These calculated values have been blurred a little, so none is exact

compound  space group  case  theory  remark  result
tungstenite (WS2)  P6_3/mmc  Ta_W-Cl_S complex  approximate DFT-HSE06  -  association energy (positive means attraction) for (Cl_S–Ta_W) (q = 0) formed from Cl_S (q = +1) + Ta_W (q = -1) 0.89 eV
baddeleyite (ZrO2)  -  V_O-Cl_O complex  approximate DFT-HSE06  Cl_O–v_O(+5) may not be converged; the host may rearrange around Cl_O(+3)  association energy (positive means attraction) for (Cl_O–V_O) (q = +5) formed from Cl_O (q = +3) + V_O (q = +2) -0.21 eV
InGaZnO4  P2/m  O_i-Al_Ga complex, chemically ordered alloy  approximate DFT-HSE06  -  association energy (positive means attraction) for (Al_Ga–O_i) (q = +1) formed from Al_Ga (q = 0) + O_i (q = +1) 0.1 eV
ordered Hf0.5Zr0.5O2  Pc  Ti_Hf-La_Hf complex, chemically ordered alloy  approximate DFT-HSE06  -  association energy (positive means attraction) for (La_Hf–Ti_Hf) (q = -1) formed from La_Hf (q = -1) + Ti_Hf (q = 0) 0.49 eV